Machine-learning estimates, not calculations

diamond-cubic Ge, F_i defect and an interstitial K atom side by side | surrogate HSE06 | neutral binding energy 1.33 eV
baddeleyite-type HfO2, Ag on Hf's site next to a vacancy of Hf | surrogate HSE06 | binding energy of the -2 complex 1.16 eV
α-quartz SiO2 in P3221, Sb_Si-Cu_i pair | ML-HSE06 (remark: shallow levels aren't counted) | ε(0/-2) referenced to the valence band edge 6.75 eV
2H-AlN, In substituting for Al as a nearest neighbour of the Ca-on-Al substitution | surrogate HSE06 (remark: shallow levels aren't counted) | transition level above valence band (+1/0) 0.49 eV
zinc-blende GaP, interstitially diffusing Sb, q = -1 | ML-predicted r2SCAN | migration enthalpy 0.9 eV
baddeleyite (ZrO2), tantalum atom occupying a zirconium site next to titanium on the zirconium site | ML-predicted HSE06 | binding energy (positive if they attract) (Fermi level at the host's own trapped hole's level) -0.16 eV
Cu2O in Pn-3m, K on Cu's site next to interstitial C | estimated HSE06 | pair binding energy for a Fermi level at the valence band's top 0.48 eV
zircon, ZrSiO4, complex of manganese replacing a zirconium atom and nitrogen substituting for oxygen | estimated HSE06 (remark: shallow levels aren't counted) | ε(+1/0) − E_V 1.63 eV
La2O3 in P-3m1, Si hopping via vacancies, hexagonal, on O's site, paired with a vacancy of O, charge 0 | estimated r2SCAN | activation energy for migration 1.37 eV
HfZrO4 in Pc, one Mg atom in place of a host Hf atom in the first coordination shell of the B_Hf substitutional defect, an ordered alloy | surrogate HSE06 (remark: shallow levels aren't counted) | transition level below conduction band (+1/0) 4.8 eV
Si2N2O in Cmc21, In on the Si sublattice next to an extra Cu atom between lattice sites | ML-HSE06 (remark: shallow levels aren't counted) | transition level for 0/-2 relative to the VBM 5.35 eV
cubic Y2O3 in Ia-3, single Al atom replacing Y directly beside an interstitial Mn atom | ML-estimated HSE06 | pair binding energy for a Fermi level at the conduction band's bottom 0.7 eV
silicon, interstitial Ta atoms, q = -1 | ML-estimated HSE06 | long-range migration barrier 2.03 eV
wurtzite BeO, Ga on O's site next to interstitial Co | ML-predicted HSE06 | energy released by the reaction Ga_O(+3) + Co_i(+2) → Ga_O–Co_i(+5) -1.78 eV
beta-Ga2O3, Ga vacancy next to a Mn atom at an interstitial site | ML-predicted HSE06 | binding energy evaluated at the host's own trapped hole's level 1.4 eV
bulk 2H-WSe2, nearest-neighbour configuration of the H interstitial and Mn substituting for W | ML-predicted HSE06 | binding energy associated with Mn_W(0) + H_i(+1) → Mn_W–H_i(+1) 0.14 eV
h-BN in P63/mmc, Ca on the B sublattice in the first coordination shell of P occupying one N site | ML-HSE06 (remark: shallow levels aren't counted) | CBM-referenced depth of ε(+1/0) 3.05 eV
4H-SiC, B on C's site next to Pt on C's site | ML-estimated HSE06 | association energy for B_C(-1) + Pt_C(0) → B_C–Pt_C(-1) 0.49 eV
gallium nitride (GaN), complex formed by a Ga interstitial and the vanadium interstitial | ML-HSE06 hybrid DFT | pair binding energy (Ga(i)• + vanadium(i)× → (Ga(i)–vanadium(i))•, positive means attraction) 1.53 eV
SnO2, interstitial C atom [+2], rutile | surrogate HSE06 | energy barrier for diffusion (excluding formation) 1.39 eV
rhombohedral LiTaO3, S atom at an interstitial site carrying total charge -2 | ML-estimated r2SCAN | diffusion barrier 1.21 eV
Al2O3 in R-3c, migration of interstitial Sb, corundum, charge +3 | ML-r2SCAN | hopping barrier for long-range diffusion 3 eV
2H-MoS2 in P63/mmc, Hf_Mo-O_S complex | ML-HSE06 (remark: shallow levels aren't counted) | -1/-2 thermodynamic level (from VBM) 0.67 eV
diamond, arsenic in place of one carbon atom paired with selenium at a carbon site | estimated HSE06 | binding energy when E_F lies at the valence band's top -3.57 eV